A machine-learned model estimated all of the following values to approximate the stated functional; they are not calculations or measurements. Some random noise has been added.

The estimated HSE06 result for the binding energy of a single C interstitial immediately neighbouring one In atom in place of a host Si atom in Si (Fd-3m) (remark: all defects neutral) is about 1.1 eV.
Within the estimated HSE06 approximation, the stepwise interstitial binding energy for Si (Fd-3m) containing a single Fe interstitial attached to the Sn3V cluster (remark: all defects neutral) takes the value about 2.3 eV.
Estimated HSE06 pair dissociation energy (energy needed to split the neutral pair into isolated neutral defects) for Ge with an interstitial Co atom sitting right next to an extra W atom between lattice sites: about 0.8 eV.
As for one Ga atom in place of a host Ge atom and Na on the Si sublattice on neighbouring sites in SiGe, ordered as zinc blende (the real alloy is random), the neutral-pair binding energy (positive when the pair is more stable than its separate neutral parts) with estimated HSE06 comes out at 1.1 eV.
In the estimated r2SCAN description of the TiN(001)/Mo-ended Mo3Si(110) (A15 structure) interface after the addition of Cl at a dose of 1.3e15 cm^-2 (remark: not checked against measurements), the relaxed work of separation (impurity left on the energetically preferred surface) is 1.2 J/m2.
With estimated HSE06, the defect binding energy (pair and separate parts all uncharged, positive means bound) for the Te-on-P substitution as a nearest neighbour of substitutional Co on the In site in zinc-blende InP is 0.7 eV.
We consider the Cl interstitial placed at the Pt-on-Si(001) interface (remark: an idealized interface), for which the estimated r2SCAN interfacial segregation energy (energy at the preferred interface site, taking the semiconductor interior as zero) is -3.2 eV.
For reference, the estimated r2SCAN solute segregation energy (energy with the dopant at its preferred interface site less that with it in the semiconductor) for one Sb atom in place of a host Si atom at the interface between YCu5 and Si(001) (remark: an idealized interface) is -0.8 eV.
The predicted interstitial detachment energy (cost of moving the added interstitial far from the cluster, all species neutral) for the defect in Si made by adding an interstitial Ta atom to a monovacancy with three Se substituted in its first shell, using estimated HSE06, is 1.5 eV.
In estimated r2SCAN, the bulk-to-interface transfer energy (dopant energy at the best interface site minus that in the semiconductor) associated with Se at a site normally held by Si at the Si(001) face beneath a layer of ZrGe (remark: an idealized interface) is -3.3 eV.
Note that the estimated HSE06 total binding energy for a cluster of one Al and two S substituted next to a vacancy in Si (Fd-3m) (remark: all defects neutral) is about 7.1 eV.
